Approximate values from a learned model (not first-principles results)

ML-r²SCAN run on Ca5GeSb3 in P6_3/mcm, No. 193, neutral calcium vacancy, at the Ca-rich extreme finished: variation of the total magnetic moment = 0.0 μB
ML-r²SCAN run on SbCo3Ge4 in R-3m finished: magnetic moment per atom = 0.00 μB per atom
ML-r²SCAN+U run on AcCaO8Os2 in I-4, No. 82 finished: effective electron mass in the c direction = 10 m₀
ML-r²SCAN run on CsAgI2 in C2/c finished: phonon free energy at 50 K = 9 meV per atom
ML-r²SCAN run on CaHo2SiZr in I-4m2, No. 119 finished: elastic stiffness constant C11 = 96 GPa
ML-r²SCAN run on As2O9Se2 in Cc, No. 9 finished: mean longitudinal optical phonon energy = 61 meV
ML-r²SCAN+U run on CaO5V2 in Pmmn, No. 59 finished: maximum phonon gap = 137 cm^-1
ML-r²SCAN run on PdSnY2 in P2_1/m, No. 11 finished: largest principal plasma frequency = 2.4 eV